Predictions of a model fitted to DFT for materials that may not exist (not simulated directly).

ML-r2SCAN+rVV10 run on amorphous As18Se82 (remark: a learned potential made the glass) finished: mean coordination number ⟨r⟩ = 2.2
ML-r2SCAN + SOC run on Ga2GeTe (P63/mmc) finished: conduction-band spin-splitting constant α = 0.0017 eV Å
ML-HSE06 run on magnesium manganese aluminum oxide (MgMnAl2O6) (Pnma, no. 62) finished: maximum local magnetic moment = 2.60 μB
ML-r2SCAN shifted to the HSE06 gap run on Cs4K2MgSi2O8 (P42/mnm) finished: α_direct at λ = 589 nm = 0.0 per μm
ML-r2SCAN+rVV10 run on Pm-3m cesium auride (110) on top of I-42d copper gallium diselenide (110) finished: minimum atom–atom distance between film and substrate = 2.46 Å
ML-r²SCAN run on yttrium scandium tantalum silicide (YScTa3Si4) (Cmmm, no. 65) finished: SOC-corrected formation energy = -0.71 eV per atom
ML-r2SCAN+rVV10 run on a-SiBN (atomic ratio Si:B:N = 42:10:48, 2.253 g/cm3) (remark: a learned potential made the glass) finished: bond length (mean) = 1.785 Å
ML-r2SCAN+rVV10 run on a-TiLaBiPbOx (Ti:La:Bi:Pb = 50:32:14:4) (remark: a learned potential made the glass) finished: mean cation coordination number = 6.15
ML-r2SCAN+rVV10 run on Ba2O3Se3Sm4Te3 (Amm2, no. 38) (remark: 4f moments left out) finished: total magnetic moment per atom = 0.000 Bohr magnetons per atom
ML-r2SCAN+U run on Cl3HMn (P-1, no. 2) finished: estimated volume deformation potential of the band gap a_V = 1.99 eV
ML-r2SCAN+rVV10 with HSE06 band edges run on R-3 La4Ti3O12(10-14) on F-43m BN(100) finished: E_c(film) - E_c(substrate) = -3.44 eV
ML-r²SCAN run on O6Rb2SeW (Pnma, no. 62), temp. 300 K finished: heat-capacity-weighted anharmonic linewidth-to-frequency ratio in percent = 5.45